# Properties predicted by machine learning for real and hypothetical materials

With ML-HSE06 with spin–orbit coupling, we obtain for the ZnO–Mg$_{0.1875}$Cd$_{0.1875}$Zn$_{0.625}$O heterointerface on GaN(0001) a predicted band gap of Mg$_{0.1875}$Cd$_{0.1875}$Zn$_{0.625}$O of 2.4 eV. With ML-r²SCAN, we obtain for MgY2O4 (space group I41/a) (at 300 K) a median phonon group velocity (heat-carrying modes) of 3.7 km/s. Calculations on hexagonal In$_{2}$Ca$_{2}$Ba$_{3}$O$_{10}$ (space group #185) with ML-r2SCAN+U and HSE06 yield a highest LO frequency of the IR-active modes of 751 1/cm. With ML-r2SCAN+U, we obtain for FePS4 (space group Imm2) (at 300 K) a median phonon lifetime (heat-carrying modes) of 7 ps. Calculations on Ca2ZnRu (space group P21/m) with ML-r²SCAN yield a maximum sphere-projected spin moment of 0.4 Bohr magnetons. Calculations on orthorhombic Ti$_{3}$Ta$_{3}$B$_{4}$ (space group #38) with ML-r²SCAN yield a Re(ε) at 633 nm of 6. Calculations on the neutral calcium vacancy in double perovskite WCa$_{3}$O$_{6}$ (Ca-rich) with ML-r²SCAN yield a change in net magnetic moment of 0.0 Bohr magnetons. Calculations on tetragonal Pt$_{4}$RuSc$_{5}$ (space group #123) with ML-r²SCAN yield a degree of spin polarization of the current of 8 %.